Estimated by a model fitted to DFT

formula  functional  remark  result
Pmmn RuB2(100) on Pm-3m TlBr(110)  surrogate r²SCAN+rVV10  this method failed a lab check: work of separation  interface separation energy 0.95 J/m2
P42/mnm MoO2(001) on I-42d SiO2(100)  surrogate r²SCAN+rVV10  this method failed a lab check: work of separation  interface separation energy 1.56 J/m2
Pnma Pt<sub>3</sub>Ge<sub>2</sub>(001) with a Pnma PtSi(100) overlayer  surrogate r²SCAN+rVV10  -  interface separation energy 2.11 J/m2
Pm-3m BaNbO3(110) on R-3m RbLuO2(0001)  surrogate r²SCAN+rVV10  this method failed a lab check: work of separation  interface separation energy 0.33 J/m2
P2<sub>1</sub>3 PdGa(100) with a P-6m2 MoC(11-20) overlayer  surrogate r²SCAN+rVV10  -  interface separation energy 3.26 J/m2
P63/mmc Tm(0001) on P-3m1 Ti2O(01-11)  surrogate r²SCAN+rVV10  -  interface separation energy 2.71 J/m2
Ga(010) deposited on Pd<sub>2</sub>Si(0001) (Fe2P structure)  surrogate r²SCAN+rVV10  this method has passed no lab check, and failed one on pairs that react  work of interfacial separation per unit area 2.48 J/m2
P4/mmm MnIr(112) with a Pm-3m NbIr<sub>3</sub>(111) overlayer  surrogate r²SCAN+rVV10  -  interface separation energy 4.52 J/m2
P6<sub>3</sub>/mmc Hf(0001) with a P6/mmm HfB<sub>2</sub>(10-11) overlayer  surrogate r²SCAN+rVV10  -  interface separation energy 4.51 J/m2
P4<sub>3</sub>2<sub>1</sub>2 ZnP<sub>2</sub>(001) with a Pm-3m HoMg(100) overlayer  surrogate r²SCAN+rVV10  this method failed a lab check: work of separation  interface separation energy 2.19 J/m2
R-3m Sb<sub>2</sub>Te<sub>3</sub>(0001) with a Fm-3m Rh<sub>2</sub>P(110) overlayer  surrogate r²SCAN+rVV10  this method failed a lab check: work of separation  interface separation energy 1.19 J/m2
Fm-3m Pt(110) with a R-3c LaCuO<sub>3</sub>(10-14) overlayer  surrogate r²SCAN+rVV10  -  interface separation energy 2.37 J/m2
P-3m1 Sc<sub>2</sub>C(0001) with a P6<sub>3</sub>/mmc Ta<sub>2</sub>AlC(0001) overlayer  surrogate r²SCAN+rVV10  -  interface separation energy 3.9 J/m2
R-3m CuCrO<sub>2</sub>(1-102) with a Pbca PdSe<sub>2</sub>(001) overlayer  surrogate r²SCAN+rVV10  -  interface separation energy 0.69 J/m2
Bi(0001) deposited on NiSi<sub>2</sub>(111) (fluorite structure)  surrogate r²SCAN+rVV10  this method has passed no lab check, and failed one on pairs that react  work of interfacial separation per unit area 0.64 J/m2
R-3m NaInSe<sub>2</sub>(01-12) with a Pnma La<sub>2</sub>TiO<sub>5</sub>(001) overlayer  surrogate r²SCAN+rVV10  -  interface separation energy 0.63 J/m2